Estimates, from a fitted model

ML-estimated volume per atom [Å³]
IrSiTi: 14.41
C4MoO4Ta: 16.56
Au3Cl9H12O8S: 15.30
AuNiYb: 17.76
EuLiS4Ti: 20.5
K3Ti2Ag3Br12: 30.4
Ca2SnGe3: 24.5
AgGdSrTe3: 30.7
CoH4Rh2C4N2O6: 12.62
Ba6F12K2NiO12 [C2/m]: 16.29
Nd3OPb: 24.3
Cu5FeI2: 18.87
Sr2Os2O7: 12.95
Ba4AgGe3S10F: 25.7
LuPtSi2: 17.03
C4OsS3: 19.25
B5GaNa2O10: 11.21
Cs6Se7Sn2: 41.0
BI4InSe: 36.1
Dy3Co4Ge4: 16.69
Cd2GeS4: 23.4
Rb2Li2BeP2: 25.5
AsBiCoSe5: 24.2
O6Rb7Sb: 22.5
CuHLiO5S: 10.01
InLi5S4: 18.17
HfSb2Fe: 20.5
NaHo3Sn2O8F2: 12.77
BaSr3OsO6 [R-3c]: 15.31
Nd26Ru8Si9: 25.8
GaO3Yb: 11.23
Fe7Lu4P6: 13.91